These calculated values have been blurred a little, so none is exact.

Evaluating the metastable (2−/−) thermodynamic transition level above the valence band edge for the Al-Al pair (Al_{Si}–Al_{Si}) in zircon-type ZrSiO₄ with approximate HSE gives 0.95 eV.
Q: What is the approximate r²SCAN metastable (+/2+) thermodynamic transition level above the valence band edge for the Mg-vacancy pair (Mg_{Zn}–V_{O}) in ZnO? A: about 0.96 eV.
Within approximate r²SCAN, the metastable (6−/5−) thermodynamic transition level above the valence band edge for the F-P pair (F_{O}–P_{Si}) in HfSiO₄ (I4₁/amd) (remark: some electrons of F_O–P_Si(-6) may be the host's own; F_O–P_Si(-6) may not be converged; the host may rearrange around F_O–P_Si(-6)) comes to about 5.2 eV.
In the approximate r²SCAN description of the Ga-Na pair (Ga_{Mg}–Na_{Mg}) in MgO, the metastable (2−/−) thermodynamic transition level above the valence band edge is 5.8 eV.
For the F-In pair (F_{N}–In_{Ga}) in GaN, the approximate HSE metastable (0/+) thermodynamic transition level above the valence band edge is 2.21 eV.
The table lists the approximate HSE metastable (2−/−) thermodynamic transition level above the valence band edge for the Si-Si pair (Si_{Hf}–Si_{Hf}) in o-HfO₂ (Pca2₁) as 3.57 eV.
We report the approximate HSE metastable (3−/2−) thermodynamic transition level above the valence band edge for the La-W pair (La_{Hf}–W_{Hf}) in HfZrO₄ (Pc, alloy in an ordered configuration) as 5.33 eV.
Applied to the Y-vacancy pair (Y_{Al}–V_{Al}) in alpha-Al₂O₃ (remark: Y_Al–v_Al can rearrange into a lower defect), approximate PBE0 gives the metastable (3−/2−) thermodynamic transition level above the valence band edge as 2.58 eV.
The approximate HSE result for the metastable (−/0) thermodynamic transition level above the valence band edge of the Hf-vacancy pair (Hf_{La}–V_{La}) in hexagonal La₂O₃ is about 1.95 eV.
We report the approximate r²SCAN metastable (−/0) thermodynamic transition level above the valence band edge for Y on Hf's site next to Y on Hf's site in HfZrO4 (Pc, an ordered alloy) as about 0.29 eV.
For the La-Y pair (La_{Hf}–Y_{Hf}) in HfZrO₄ (Pc, alloy in an ordered configuration), we find the approximate r²SCAN metastable (−/0) thermodynamic transition level above the valence band edge to be 0.71 eV.
For a vacancy on the O sublattice in alpha-quartz GeO₂, the metastable (+/2+) thermodynamic transition level above the valence band edge expected from approximate HSE is about 3.02 eV.
For the vacancy-H pair (V_{O}–Hᵢ) in zircon-type ZrSiO₄, we find the approximate HSE metastable (2+/3+) thermodynamic transition level above the valence band edge to be about 3.85 eV.
The approximate HSE metastable (2−/−) thermodynamic transition level above the valence band edge for the Na-Na pair (Na_{Sr}–Na_{Sr}) in tetragonal SrTiO₃ (I4/mcm) (remark: sensitive to the host's soft mode; the perfect host can distort, which the reference lacks) is -0.3 eV.
